According to ML-r2SCAN+rVV10, ML antimonene contacted by PdBi₂ has a work of adhesion W_adh for rigid separation of 0.35 J/m2. According to an ML model of the study of adsorption in HSE06 (starting from r2SCAN's structures), an Ag1 Bi1 In1(331) slab (No. 216) has an oxygen adsorption energy calculated with the HSE06 hybrid functional of 1.11 eV.